Estimates, from a fitted model

Columns: ML-estimated index of refraction; ML-estimated zero-frequency dielectric constant
MgTl2Cl4, 1.92 18.4
PbAlCrO4, 2.13 17.4
ScBS₃, 2.53 13.5
Rb₂Sc₆Ti₂Al₁₀O₂₉, 1.90 14.6
Pb₄Zr₂Nb₂O₁₃, 2.46 208
Ba5Si2C2O13, 1.69 9.8
K₂Ca(SnO₃)₂, 1.81 11.4
Br₁₆Ga₄Hg₃I₆Pd₂, 2.11 6.5
AlBr₃H₁₂O₆, 1.58 5.5
Na₂CaMo₂O₈, 1.78 7.7
K2Mn2Bi3O12, 2.28 15.4
Zn0.802Cd0.2Sb0.028Te0.97, 2.80 10.4
Cd2C2S3Br4, 2.09 9.1
CaH₁₂Cl₂S₆, 1.76 6.9
tellurium disulfide (TeS₂), 3.11 16.2
GdCo₂GeBr₄Cl₉, 1.89 5.3
InGa2P3, 3.09 11.7
K0.85Na0.15FeS2O8, 1.69 8.2
Zn₂CO₄, 1.73 8.8